Approximate values from a learned model for materials that may not exist (not first-principles results)

ML-r2SCAN+rVV10 with HSE06 band edges gives the Te vacancy (V_Te) in P2MoTe2S4 (R3) (growth conditions most conducive to defect formation) (remark: further charges may be stable) a midgap formation energy of 1.12 eV. ML-r2SCAN with HSE06 band edges gives Ba on Cu's site in Ba2CuUS5 (Cmc21) (in the growth that favours it most) (remark: further charges may be stable) a midgap formation energy of 2.25 eV. an ML model of the study of a defect (r2SCAN+rVV10, against HSE06's band edges, with one trapped carrier's self-interaction removed) gives Ir on the Mg site (Ir_Mg) in HgMgSeS (R3m) (remark: further charges may be stable) a defect formation energy for a midgap Fermi level, minimized over the allowed atomic chemical potentials of 1.97 eV. ML-r2SCAN with HSE06 band edges gives N on the S site (N_S) in Bi2SeS2 (P321) (growth conditions most conducive to defect formation) (remark: further charges may be stable) a midgap formation energy of 3.02 eV. ML-r2SCAN with HSE06 band edges predicts that Zr on the Cu site (Zr_Cu) in kesterite SnMgCu2Se4 (growth conditions most conducive to defect formation) (remark: further charges may be stable) has a midgap formation energy of 2.42 eV. ML-r2SCAN+rVV10 with HSE06 band edges predicts that the Al vacancy (V_Al) in Al2BaTe4 (Cccm) (growth conditions most conducive to defect formation) (remark: further charges may be stable) has a midgap formation energy of 1.93 eV. ML-r2SCAN+rVV10 with HSE06 band edges gives Sb vacancy in Nd4GaSbS9 (Aea2) (in the growth that favours it most) (remark: further charges may be stable) a midgap formation energy of 1.37 eV. an ML model of the study of a defect (r2SCAN, against HSE06's band edges) gives interstitial H in Ra2PuSnO6 (Fm-3m) (remark: further charges may be stable) a defect formation energy for a midgap Fermi level, minimized over the allowed atomic chemical potentials of 0.67 eV. an ML model of the study of a defect (r2SCAN+rVV10, against HSE06's band edges) gives Fe on the Cd site (Fe_Cd) in Cd2HgS3 (Cc) (remark: further charges may be stable) a defect formation energy for a midgap Fermi level, minimized over the allowed atomic chemical potentials of 0.08 eV. ML-r2SCAN with HSE06 band edges gives Tb on Ag's site in Ag2PtO3 (Cm) (in the growth that favours it most) (remark: further charges may be stable) a midgap formation energy of 2.23 eV. ML-r2SCAN with HSE06 band edges gives Ag on the Ga site (Ag_Ga) in AlGaCu2Se2S2 (C2) (growth conditions most conducive to defect formation) (remark: further charges may be stable) a midgap formation energy of 0.67 eV. ML-r2SCAN+rVV10 with HSE06 band edges gives interstitial Rb in RbCrP2Se7 (C2) (in the growth that favours it most) (remark: further charges may be stable) a midgap formation energy of 1.89 eV.